formula & method & remark & effective work function [eV] \\
\hline
Al3Sn on an amorphous HfO2 substrate, interfacial oxygen 7 nm⁻² & ML-r²SCAN & a learned potential made the glass; this method failed a lab check & 3.62 \\